Surrogate-model predictions

With ML-HSE06 hybrid DFT, we obtain for B on Ge's site next to La on Si's site in zinc-blende SiGe (F-43m) (an ordered alloy) an Eb (energy released on pairing) for neutral defects of 1.15 eV.
Calculations on the Ni–C complex (Ni_i–C_N) in wurtzite AlN with ML-estimated HSE06 hybrid DFT yield an Eb (energy released on pairing) for C_N[−] + Ni_i[0] ⇌ (C_N-Ni_i)[−] of 0.48 eV.
With ML-estimated HSE06 hybrid DFT, we obtain for the Ni–Cl complex (Ni_i–Cl_S) in zinc-blende SZn (F-43m) an Eb (energy released on pairing) for Fermi energy at the conduction band edge of 0.14 eV.
With estimated HSE06 hybrid DFT, we obtain for the N–Ag complex (N_Si–Ag_Si) in Si-I an Eb (energy released on pairing) for Fermi energy at the conduction band edge of 1.75 eV.
Calculations on I on O's site next to Zr on Si's site in ZrSiO4 (I41/amd) with estimated HSE06 hybrid DFT yield an Eb (energy released on pairing) for I_O[2+] + Zr_Si[0] ⇌ (I_O-Zr_Si)[2+] of 0.93 eV.
With estimated HSE06 hybrid DFT, we obtain for the W–La complex (W_Hf–La_Hf) in HfO2 (Pca2_1) an Eb (energy released on pairing) for La_Hf[−] + W_Hf[−] ⇌ (La_Hf-W_Hf)[2−] of 0.08 eV.
Calculations on the H–Mo complex (H_i–Mo_Ga) in monoclinic Ga2O3 with estimated HSE06 hybrid DFT yield an Eb (energy released on pairing) for Mo_Ga[+] + H_i[+] ⇌ (Mo_Ga-H_i)[2+] of -0.32 eV.
With ML-estimated HSE06 hybrid DFT, we obtain for the Zn–Si complex (Zn_Al–Si_Al) in theta-Al2O3 an Eb (energy released on pairing) for neutral defects of 5.92 eV.